Machine-learning estimates, not calculations

compound, space group, case, functional, remark, result
diamond-cubic Ge, Fd-3m, "extra, interstitial C atom next to interstitial H", ML-predicted HSE06, shallow levels aren't counted, transition level above valence band (0/-1) 0.53 eV
cubic Sc2O3, Ia-3, "Ta on Sc's site next to interstitial vanadium (V, which isn't a vacancy)", ML-HSE06, -, binding energy of the complex (positive = bound) for Ta_Sc^{+2} + vanadium_i^{+3} -> (Ta_Sc–vanadium_i)^{+5} -1.3 eV
GeO2, -, "N on interstitial sites [-3], α-quartz", ML-predicted r2SCAN, -, migration barrier 1.53 eV
monoclinic HfO2, -, In occupying one Hf site next to the C_Hf substitutional defect, ML-estimated HSE06, shallow levels aren't counted, transition level above valence band (-3/-5) 5.24 eV
zinc-blende ZnSe, -, Li at an interstitial site paired with the F_Se substitutional defect at nearest-neighbour distance, estimated HSE06, -, binding energy (positive if they attract) (F_Se(+1) + Li_i(+1) → F_Se–Li_i(+2)) -0.18 eV
diamond (C), -, substitutional Sb on the C site with Be substituting for C as its nearest neighbour, ML-predicted HSE06, -, neutral-state association energy 7.09 eV
wurtzite ZnO, -, "nearest-neighbor pair of a Zn interstitial and an extra, interstitial Cu atom", surrogate HSE06, shallow levels aren't counted, +4/+3 charge-state transition energy above the VBM 0.19 eV
monoclinic ZrO2, -, interstitial F adjacent to a single C interstitial, ML-estimated HSE06, -, binding energy (positive if they attract) (Fermi level at the conduction band's bottom) 0 eV
hexagonal La2O3, P-3m1, "carbon on the lanthanum site next to an extra, interstitial carbon atom", surrogate HSE06, shallow levels aren't counted, -1/-3 level below the conduction band minimum 1.22 eV
bixbyite In2O3, -, "complex of a Hf atom occupying an In site and an extra, interstitial Cu atom", surrogate HSE06, shallow levels aren't counted, transition level above valence band (+3/+2) 1.02 eV
θ-Al2O3, -, B on Al's site next to Na on Al's site, ML-predicted HSE06, -, binding energy (positive if they attract) (B_Al(+1) + Na_Al(0) → B_Al–Na_Al(+1)) 1 eV
bulk 2H-MoS2, -, complex of a B atom occupying a Mo site and interstitial Na, ML-HSE06, shallow levels aren't counted, transition level above valence band (0/-1) 0.27 eV
diamond cubic Si, -, nearest-neighbour pair of the Pt-on-Si substitution and Cu at an interstitial site, ML-HSE06, -, binding energy with pair and constituents neutral 1.04 eV
β-Ga2O3, C2/m, Na on Ga's site next to interstitial F, ML-estimated HSE06, shallow levels aren't counted, +1/0 level relative to the VBM 0.67 eV
zinc-blende GaAs, -, Cu interstitial paired with one W atom in place of a host Ga atom at nearest-neighbour distance, ML-estimated HSE06, -, binding energy (positive if they attract) (between neutral defects) 0.91 eV
"SiGe, ordered as zinc blende (the real alloy is random)", -, K interstitial paired with the H interstitial at nearest-neighbour distance, surrogate HSE06, shallow levels aren't counted, +2/0 charge-state transition energy above the VBM 0.08 eV
wurtzite AlN, -, Li_Al substitution next to interstitial Mn, surrogate HSE06, shallow levels aren't counted, ε(-1/-2) above the valence band maximum 4.77 eV
zinc-blende CdTe, -, Ag_Cd substitution paired with a carbon atom occupying a tellurium site, ML-estimated HSE06, shallow levels aren't counted, ε(-2/-3) − E_V 0.97 eV
4H-SiC, -, 1NN complex of one Ni atom in an interstitial position with Mg occupying one Si site, ML-HSE06, -, equilibrium binding energy at the valence band's top 1.04 eV
β-Si3N4, P63/m, Al_Si-Ba_Si pair, ML-HSE06, shallow levels aren't counted, (-1/-2) level measured from the valence band maximum 2.39 eV
anatase TiO2, -, Re on Ti's site next to interstitial Cr, surrogate HSE06, shallow levels aren't counted, CBM-referenced depth of ε(+5/+3) 1.23 eV
bixbyite Y2O3, -, interstitial K next to interstitial N, estimated HSE06, shallow levels aren't counted, ε(0/-1) − E_V 3.76 eV
InGaZnO4, P2/m, "rhenium on the zinc site beside boron in place of one indium atom, an ordered alloy", surrogate HSE06, shallow levels aren't counted, +4/+3 level relative to the VBM 1.06 eV
cuprite Cu2O, -, one Ca atom in place of a host Cu atom and an extra N atom between lattice sites side by side, ML-predicted HSE06, shallow levels aren't counted, "+1/0 level, VBM-referenced 0.37 eV"